# Neural-network predictions for real and hypothetical materials (not simulated directly)

ML-r2SCAN predicts that Sc5 Zr3 (Cmmm) has a volume-specific absorption cross-section σ$_{abs}$/V of a small sphere in H₂O (700–1350 nm) of 5.44 μm²/μm³.
ML-r2SCAN predicts that B3 Mn6 W1 Zr2 (Fm$\bar{3}$m) has a volume-specific absorption cross-section σ$_{abs}$/V of a small sphere in H₂O (700–1350 nm) of 4.18 μm²/μm³.
ML-r2SCAN predicts that YZr3Ag2 (Cmmm) has a volume-specific absorption cross-section σ$_{abs}$/V of a small sphere in H₂O (700–1350 nm) of 4.51 μm²/μm³.
ML-r2SCAN predicts that Ga3 La2 Zn5 (Ibam) has a volume-specific absorption cross-section σ$_{abs}$/V of a small sphere in H₂O (700–1350 nm) of 5.98 μm²/μm³.
ML-r2SCAN gives C4 Ni1 Pd6 (Cmcm) a volume-specific absorption cross-section σ$_{abs}$/V of a small sphere in H₂O (700–1350 nm) of 5.50 μm²/μm³.
ML-r2SCAN predicts that Pt3 Rh3 Sn14 (Im$\bar{3}$m) has a volume-specific absorption cross-section σ$_{abs}$/V of a small sphere in H₂O (700–1350 nm) of 3.90 μm²/μm³.
ML-r2SCAN gives Al1 In5 Zr2 (Pm$\bar{3}$n) a volume-specific absorption cross-section σ$_{abs}$/V of a small sphere in H₂O (700–1350 nm) of 5.48 μm²/μm³.
ML-r2SCAN predicts that P2 Pd7 Zn1 (P$\bar{6}$2m) has a volume-specific absorption cross-section σ$_{abs}$/V of a small sphere in H₂O (700–1350 nm) of 5.35 μm²/μm³.
ML-r2SCAN predicts that Ga2 Ru1 Zr1 (Immm) has a volume-specific absorption cross-section σ$_{abs}$/V of a small sphere in H₂O (700–1350 nm) of 4.48 μm²/μm³.
ML-r2SCAN predicts that Ti1 V4 W5 (P4/mmm) has a volume-specific absorption cross-section σ$_{abs}$/V of a small sphere in H₂O (700–1350 nm) of 4.93 μm²/μm³.
ML-r2SCAN gives Al15 Ba2 Ca1 In1 Rh3 Ru2 (Imm2) a volume-specific absorption cross-section σ$_{abs}$/V of a small sphere in H₂O (700–1350 nm) of 5.95 μm²/μm³.
ML-r2SCAN gives Hf4 O8 Sc3 Ta1 (R$\bar{3}$m) a volume-specific absorption cross-section σ$_{abs}$/V of a small sphere in H₂O (700–1350 nm) of 4.98 μm²/μm³.
ML-r2SCAN+rVV10 predicts that Ni3 Rh1 Te8 (C2/m) has a volume-specific absorption cross-section σ$_{abs}$/V of a small sphere in H₂O (700–1350 nm) of 4.25 μm²/μm³.
ML-r2SCAN gives Nb3 Ru2 Ta4 Ti4 (I$\bar{4}$2d) a volume-specific absorption cross-section σ$_{abs}$/V of a small sphere in H₂O (700–1350 nm) of 4.09 μm²/μm³.
ML-r2SCAN predicts that Ga1 Ni2 Zn1 (P4/mmm) has a volume-specific absorption cross-section σ$_{abs}$/V of a small sphere in H₂O (700–1350 nm) of 7.08 μm²/μm³.
ML-r2SCAN predicts that La8FePd2C (P2/m) has a volume-specific absorption cross-section σ$_{abs}$/V of a small sphere in H₂O (700–1350 nm) of 5.64 μm²/μm³.